# Estimates from a network trained on simulations (not first-principles results)

ML-r2SCAN meta-GGA run on triclinic KNaAtIO₆ (P1̄, No. 2) finished: shear modulus of elasticity = 18 GPa
ML-r2SCAN+rVV10 with HSE06 band edges run on yttrium orthosilicate (1̄11) covered by cobalt aluminide (110) finished: n-type barrier height = 2.8 eV
ML-r2SCAN with HSE06 band edges run on rhombohedral BaGe₂O₄ (R3̄, No. 148), oxygen self-interstitial (Oᵢ) (remark: further charges may be stable) finished: (0/+) thermodynamic transition level above the valence band edge = 0.7 eV
ML-r2SCAN meta-GGA run on tetragonal Ba₃Cd₃P₄H₂O₁₇ (P4̄2m, No. 111), calculated at 300 K finished: monoisotopic lattice thermal conductivity = 1.2 W/m·K
ML-DFT (PBEsol) run on orthorhombic BaCoSi₈BC₈ (Pmn2₁, No. 31) finished: E_f = -0.2 eV per atom
an ML model of a dielectric-dependent hybrid+SOC run on LaAl₀.₇₅Ga₀.₂₅O₃/Sr₀.₅Pb₀.₅Zr₀.₅Ti₀.₅O₃ heterojunction, pseudomorphic on BaTiO₃(001) (remark: this method failed a lab check) finished: conduction-band edge of Sr₀.₅Pb₀.₅Zr₀.₅Ti₀.₅O₃ above that of LaAl₀.₇₅Ga₀.₂₅O₃ = -1.3 eV
ML-r2SCAN meta-GGA run on cubic palladium monocarbide (Pa3̄, No. 205), (210) facet finished: surface energy per unit area = 0.8 J/m²
ML-r2SCAN+rVV10 run on β-gallia-type gallium oxide (100) covered by rhodium(111) (remark: this method failed a lab check) finished: separation work = 1.0 J/m²
ML-DD-RSH-CAM run on triclinic C₇H₁₄S₂O₄ (P1̄, No. 2), hydrogen-site vacancy (VH) (remark: further charges may be stable) finished: (0/+) thermodynamic transition level above the valence band edge = 2.0 eV
ML-r2SCAN meta-GGA run on rhombohedral Al₄AgSb₃Ru₃O₂₀ (R32, No. 155) finished: electron band mass = 10 m_e
ML-r2SCAN+rVV10 run on RbKO (P213) finished: shear modulus of elasticity = 10 GPa
ML-r2SCAN meta-GGA run on tetragonal CaLa₃MgGa₃ (P4₂/mmc, No. 131) finished: predicted electronic band gap = 0.0 eV